ML-r2SCAN+rVV10 shifted to the HSE06 gap predicts that CsRbK₂OBr₂ (space group #107) has a maximum theoretical PV efficiency for a 0.5-micrometer-thick absorber (direct absorption only) of 10.3 %. ML-r2SCAN+U+rVV10 shifted to the HSE06 gap predicts that Mn₃CoNi₂Br₁₂ (space group #166) has a maximum theoretical PV efficiency for a 0.5-micrometer-thick absorber (direct absorption only) of 2.6 %. ML-r2SCAN+U shifted to the HSE06 gap gives Fr₂TlCrF₆ (space group #71) a maximum theoretical PV efficiency for a 0.5-micrometer-thick absorber (direct absorption only) of 0.0 %. ML-r2SCAN+rVV10 shifted to the HSE06 gap predicts that Sr₆AsN₂Cl₃ (space group #91) has a maximum theoretical PV efficiency for a 0.5-micrometer-thick absorber (direct absorption only) of 12.5 %. ML-r2SCAN+rVV10 shifted to the HSE06 gap predicts that Dy₂CdO₄ (space group #227) has a maximum theoretical PV efficiency for a 0.5-micrometer-thick absorber (direct absorption only) of 0.4 %. ML-r2SCAN shifted to the HSE06 gap predicts that AgMgRuF6 (space group P-31c) has a maximum theoretical PV efficiency for a 0.5-micrometer-thick absorber (direct absorption only) of 3.0 %. ML-r2SCAN shifted to the HSE06 gap with spin–orbit coupling gives TlAgH2Br4 (space group C2/m) a maximum theoretical PV efficiency for a 0.5-micrometer-thick absorber (direct absorption only) of 1.4 %. ML-r2SCAN shifted to the HSE06 gap gives BaP (space group #189) a maximum theoretical PV efficiency for a 0.5-micrometer-thick absorber (direct absorption only) of 21.2 %. ML-r2SCAN shifted to the HSE06 gap predicts that Li₃In(AsO₄)₂ (space group #12) has a maximum theoretical PV efficiency for a 0.5-micrometer-thick absorber (direct absorption only) of 0.0 %. ML-r2SCAN+rVV10 shifted to the HSE06 gap gives ZnCdS₂ (space group #62) a maximum theoretical PV efficiency for a 0.5-micrometer-thick absorber (direct absorption only) of 9.1 %. ML-r2SCAN+rVV10 shifted to the HSE06 gap predicts that C10H18AgN3O6 (space group P-1) has a maximum theoretical PV efficiency for a 0.5-micrometer-thick absorber (direct absorption only) of 0.0 %. ML-r2SCAN+rVV10 shifted to the HSE06 gap gives Ge2As2S6 (space group C2/c) a maximum theoretical PV efficiency for a 0.5-micrometer-thick absorber (direct absorption only) of 15.6 %.